Approximate values from a learned model for known or invented materials (not simulated directly):

ML-r2SCAN meta-GGA run on Sc3Co4Si6B2Pd21 [I4mm] finished: CIELAB lightness L* = 79.5
ML-r2SCAN meta-GGA run on Hf6WBi2 [P-62m] finished: CIELAB lightness L* = 77.3
ML-r2SCAN meta-GGA run on L21 ScNi2Ga finished: CIELAB lightness L* = 73.2
ML-r2SCAN meta-GGA run on BiNi4V8 [I4/mmm] finished: CIELAB lightness L* = 80.8